According to ML-r²SCAN shifted to the HSE06 gap, BaF5Ga [P2_12_12_1, no. 19] has a long-wavelength birefringence of 0.0078.